Estimated by a model fitted to DFT

Crystal; Functional; Remark; Work of separation [J/m²]
cubic SrTl(110) on cubic SrSe(100); surrogate r²SCAN+rVV10; this method failed a lab check: work of separation; 0.54
Be(0001)/V2C(111); surrogate r²SCAN+rVV10; this method has passed no lab check, and failed one on pairs that react; 3.35
413 MAX phase AlTi4N3(0001) on rhombohedral RbErO2(10-14); surrogate r²SCAN+rVV10; this method failed a lab check: work of separation; 1.55
tetragonal TaMoN(001) on TaN(10-10) [P-62m]; surrogate r²SCAN+rVV10; -; 2.42
tetragonal Ta3B2(100) on orthorhombic AuSn4(001); surrogate r²SCAN+rVV10; -; 3.03
tetragonal NbP(001) on rhombohedral BaTiF6(01-12); surrogate r²SCAN+rVV10; this method failed a lab check: work of separation; 1.07
D8m W5Si3(110) on hexagonal Cr2AlC(0001); surrogate r²SCAN+rVV10; -; 5.5
rhombohedral LaAlO3(10-14) on corundum-type Cr2O3(01-12); surrogate r²SCAN+rVV10; -; 1.45